Note: every value here is a machine-learned estimate of the named method's result; none was calculated or measured. Some random noise has been added.

According to estimated r2SCAN, the relaxed work of separation for the In(101)/Hf-ended aluminium diboride-type HfB2(0001) boundary decorated with 9.2e14 atoms/cm² of N (remark: not checked against measurements) equals about 1.06 J/m².
Next is substitutional Ca on the Ge site next to Zn at a site normally held by Ge in Ge (Fd-3m) (remark: all defects neutral), where estimated HSE06 puts the binding energy at 1.4 eV.
The estimated HSE06 data give the vacancy-dopant cluster binding energy (amount by which the neutral cluster lies below all its isolated neutral parts) for the S2GaV complex in silicon as 6.8 eV.
Estimated r2SCAN predicts the interfacial segregation energy (energy at the preferred interface site, taking the semiconductor interior as zero) for the VRh/Si(001) heterointerface hosting Na at an interstitial site (remark: an idealized interface) to be -1.34 eV.
The entry for SiGe (F-43m) with the Co-on-Si substitution sitting right next to Y occupying one Si site records the estimated HSE06 neutral-pair binding energy (positive when the pair is more stable than its separate neutral parts) as 1.2 eV.
In this work, the binding energy (energy released when two neutral defects form a neutral pair) for a pair of adjacent defects in GeO2 (P42/mnm) comprising a single Ge vacancy and the Ag-on-Ge substitution at the estimated HSE06 level is about 1.1 eV.
For Ir(001) deposited over F at a coverage of 0.56 ML on β-gallia-type Ga2O3(100) (remark: not checked against measurements), estimated r2SCAN gives the relaxed separation work (lower of the values for leaving the impurity on the film or on the substrate) as 0.2 J/m².
In the estimated HSE06 description of the nearest-neighbour configuration of the Sn-on-Ge substitution and Zr on the Si sublattice in SiGe, ordered as zinc blende (the real alloy is random), the complex binding energy (sum of the two neutral formation energies minus that of the neutral pair) is 0.7 eV.
Going by estimated HSE06, the pair binding energy (neutral charge states, negative if unbound) for Re on the Si sublattice paired with one In atom in place of a host Ge atom at nearest-neighbour distance in SiGe should be 0.41 eV.
The estimated HSE06 result for the pair binding energy of 4H-SiC with the Y_Si substitutional defect sitting right next to Se at a site normally held by C (remark: all defects neutral) is 2.69 eV.
The sequential binding energy (energy with which the preformed neutral cluster holds one further neutral interstitial) that estimated HSE06 assigns to the Nb interstitial trapped by the vacancy-dopant cluster C2V in Ge is 4.9 eV.
The estimated HSE06 functional places the neutral-pair binding energy (positive when the pair is more stable than its separate neutral parts) for a pair of adjacent defects in wurtzite ZnO comprising one Ta atom in an interstitial position and Ru at an interstitial site at 2.4 eV.
